# Properties predicted by machine learning for real and hypothetical materials

Q: What does ML-r2SCAN+rVV10 give for monoclinic PmP2O6Br (P21) (remark: 4f levels left out)?
A: The predicted band gap is 5.20 eV.

Q: What does ML-r2SCAN with HSE06 band edges give for the interface between TaNi2 and CdS (10-10) (remark: this method failed a lab check)?
A: The n-type Schottky barrier is 0.23 eV.

Q: What does ML-HSE06 + spin-orbit coupling give for the InAs1−xPx (x = 0.8125)/InP interface, pseudomorphic on MgS0.125Se0.875(001) (remark: this method failed a lab check)?
A: The VBO (InAs0.1875P0.8125 − InP) is 0.13 eV.

Task: estimate the ML model of a dielectric-dependent hybrid + spin-orbit coupling result for the BaTixSn1−xO3 (x = 0.75)/PbHfxTi1−xO3 (x = 0.25) interface, pseudomorphic on SrTiO3(001) (remark: this method failed a lab check).
Answer: VBO (BaTi0.75Sn0.25O3 − PbHf0.25Ti0.75O3) -1.13 eV

Q: What does ML-HSE06 give for trigonal ordered SbSeBr0.5Cl0.5 (P3m1)?
A: The predicted band gap is 1.35 eV.

Task: estimate the ML-r2SCAN result for the Ga–V antisite pair in cubic VGaNi7Ir3 (Pm-3m) (charge: 0).
Answer: energy cost of swapping two nearby atoms 0.25 eV

Q: What does ML-r2SCAN+U give for Ir and Zn on each other's sites in Ba2ZnIrO6 (P21/c) (charge: 0)?
A: The energy cost of swapping two nearby atoms is 2.19 eV.

Q: What does ML-r2SCAN give for orthorhombic BaMgO2 (Pnma) (remark: without LO-TO splitting)?
A: The highest optical phonon frequency at Γ is 618 cm-1.